Estimates for ideal, clean interfaces

compound  theory  work of separation W_sep [J m-2]
I4/mmm SrGa4(112) on Fm-3m Ni(111)  ML-estimated r2SCAN+rVV10  2.9
orthorhombic YGe3(010)/hexagonal Ta2GaC(0001)  ML-estimated r2SCAN+rVV10  4.7